Output of a DFT surrogate for materials that may not exist (not first-principles results):

ML-DFT (r2SCAN) gives the (011) surface of RaAl2O4 in P21/c a tensile surface stress averaged over directions of -0.1 N/m.

ML-DFT (r2SCAN) gives RuMoB8 in No. 51 an interband ε2 (1 eV) of 15.